Approximate values from a learned model (not first-principles results)

β-Ga2O3(100)/Nb3Rh interface by ML-DFT (r2SCAN) -> γ_int -0.50 J m⁻²
AlGaAs2(110)/V3B2 interface by ML-DFT (r2SCAN) -> γ_int 1.60 J m⁻²